interface of AlAsSb (Sb content 31.25%) with In₀.₀₆₂₅Al₀.₉₃₇₅As₀.₇₅P₀.₂₅ grown on GaAs(001) | ML-HSE06+SOC (remark: this method failed a lab check) | electron barrier from the first layer into the second -0.02 eV
interface of Al₀.₇₅Ga₀.₂₅P₀.₈₁₂₅Sb₀.₁₈₇₅ with ZnSSe (Se content 87.5%) grown on InP(001) | ML-HSE06+SOC (remark: this method failed a lab check) | electron barrier from the first layer into the second 0.08 eV
interface of In₀.₇₅Ga₀.₂₅As₀.₅₆₂₅P₀.₄₃₇₅ with In₀.₆₂₅Al₀.₃₇₅As₀.₈₇₅P₀.₁₂₅ grown on GaSb(001) | ML-HSE06+SOC (remark: this method failed a lab check) | electron barrier from the first layer into the second 0.31 eV
interface of InAsP (P content 6.25%) with In₀.₃₇₅Al₀.₆₂₅As₀.₆₂₅Sb₀.₃₇₅ grown on InAs₀.₃₇₅P₀.₆₂₅(001) | ML-HSE06+SOC (remark: this method failed a lab check) | electron barrier from the first layer into the second 0.97 eV
Sn/In0.3125Al0.6875As0.4375P0.5625 on Ge(001) | ML-HSE06+SOC (remark: this method failed a lab check) | electron barrier from the first layer into the second 0.03 eV
interface of Si₀.₈₁₂₅Ge₀.₁₅₆₂₅Sn₀.₀₃₁₂₅ with Si grown on Si₀.₆₈₇₅Ge₀.₃₁₂₅(001) | ML-HSE06+SOC (remark: this method failed a lab check) | electron barrier from the first layer into the second -0.20 eV
interface of In₀.₃₁₂₅Ga₀.₆₈₇₅As₀.₃₇₅Sb₀.₆₂₅ with CdMgSe (Cd content 81.25%) grown on InAs₀.₈₁₂₅Sb₀.₁₈₇₅(001) | ML-HSE06+SOC (remark: this method failed a lab check) | electron barrier from the first layer into the second 0.06 eV
interface of InAs with In₀.₆₈₇₅Al₀.₃₁₂₅P₀.₅Sb₀.₅ grown on InAs(001) | ML-HSE06+SOC (remark: this method failed a lab check) | electron barrier from the first layer into the second 0.89 eV